All results below come from a machine-learned surrogate that estimates what the named method would give; none is a calculation or measurement. Some random noise has been added.

[surrogate r²SCAN] The impurity-modified work of separation for Sn(100) bonded to ZnO(10-10) (wurtzite type) with F impurities at 3.4e14 cm⁻² in between (remark: not checked against measurements) is about 0.7 J/m^2.
Our surrogate r2SCAN+rVV10 estimate of the relaxed separation work (lower of the values for leaving the impurity on the film or on the substrate) for Al2O3(0001) (corundum structure) covered first with Ti at a coverage of 1/2 ML and then with Al(001) (remark: this method failed a lab check: a work of adhesion's change between two substrates) is 1.92 J/m^2.
For Bi on Ge's site next to interstitial Nb in rutile GeO2 (P42/mnm), the binding energy (positive if they attract) (between neutral defects) expected from surrogate HSE06 is 0.8 eV.
Here the binding energy of the complex (neutral pair from neutral constituents, energy cost of separating the pair) for the F_{O}-H_{O} complex in MgO (Fm-3m, #225) is given by surrogate HSE06 as 2.5 eV.
When the defect in Si made by adding the N interstitial to the dopant-decorated vacancy BeV is treated with surrogate HSE06, the neutral-interstitial binding energy is about 4.23 eV.
Note on an interface between NbGe2 and Si(110) containing N at an interstitial site (remark: an idealized interface): segregation energy (final minus initial energy as the dopant leaves the semiconductor interior for the best interface site) with surrogate r²SCAN is -1.3 eV.
The surrogate r²SCAN value of the segregation energy (negative when the best interface site is more stable than a site inside the semiconductor) for an extra N atom between lattice sites at an interface site in the ReSi/Si(111) stack (remark: an idealized interface) is about -1.4 eV.
Modelling one Ti atom in an interstitial position at the boundary between Si(001) and a film of Zr2Cu (remark: an idealized interface) with surrogate r²SCAN, one finds that the segregation energy is -1.9 eV.
Checked the surrogate HSE06 binding energy of the complex (positive means attraction) for neutral defects for the hydrogen-tellurium pair (HO–TeO) in cubic Y₂O₃ (Ia-3, cubic) and got 0.5 eV.
